Predictions of a model fitted to DFT (not simulated directly).

Calculations on AlAs0.25Sb0.75/Cd0.3125Mg0.6875S0.125Se0.875 on InP(110) with ML-HSE06 with spin–orbit coupling yield an estimated band gap of AlAs0.25Sb0.75 of 1.12 eV.
Calculations on Ti2NiRh (P4/mmm, tetragonal) with ML-DFT (r2SCAN) yield a cohesive energy of 5.42 eV atom⁻¹.
Calculations on gallosilicate sodalite Na4Ga3Si3O12Cl with ML-r²SCAN shifted to the HSE06 gap yield a threshold energy for direct absorption of 1 per micrometer of 6.30 eV.
With ML-r²SCAN+rVV10, we obtain for lead (001) on a ZrO2-terminated barium zirconate (001) substrate an interfacial separation of 2.83 Å.
With ML-r²SCAN+rVV10, we obtain for amorphous Sr89Hf11 oxide (remark: a learned potential made the glass) a ⟨CN_cation⟩ of 5.56.
Calculations on Zr2TcMo7S17 (R3m, rhombohedral) with ML-r²SCAN+rVV10 yield a largest atom-resolved magnetic moment of 1.69 Bohr magnetons.
Calculations on Mg3Ta6AgO12F13 (P2_1/c, monoclinic) with ML-hybrid DFT (HSE06) yield an estimated band gap including spin-orbit coupling of 4.45 eV.
With ML-DFT (r2SCAN), we obtain for Al6WO12 (R-3, rhombohedral) an effective mass of the hole polaron of 8.2 mₑ.
Calculations on the point defect Mn_In in In2Te3 (indium sesquitelluride) (C2/m, monoclinic) (optimal growth conditions for forming the defect) with ML-r²SCAN+rVV10 with HSE06 band edges (remark: further charges may be stable) yield a formation energy (charge +1, Fermi level at VBM) of 0.49 eV.
With ML-DFT (r2SCAN), we obtain for Ge23RuO48 (C2) an estimated ∂Eg/∂(ln V) of -0.95 eV.
Calculations on Cs3Sc2Cl9 (R-3c, rhombohedral) (at 300 kelvin) with ML-r²SCAN+rVV10 yield a lattice part of the thermal conductivity along c of 0.59 W/(m K).
Calculations on BaAuZn (P-6m2, hexagonal) with ML-DFT (r2SCAN) yield a reflectance (λ = 450 nm) of 56.9 %.
Calculations on Zn6Pd8RhAu (C2/m) with ML-DFT (r2SCAN) yield an avg. Im ε_inter for λ from 800 to 2500 nm of 44.1.
With ML-DFT (r2SCAN), we obtain for AcMgAgAs2 (P3m1, trigonal) a theoretical density of 6.62 g/cc.
Calculations on Ca2LaSnGe2Pt2Rh (P4/nmm, tetragonal) with ML-DFT (r2SCAN) yield an absorption cross section per unit volume of a small sphere in water from 400 to 700 nm of 21.1 μm²/μm³.
Calculations on Sr2SiSn3 (Cm) with ML-DFT (r2SCAN) yield a density of states at the Fermi level with spin-orbit coupling of 0.223 per eV per atom.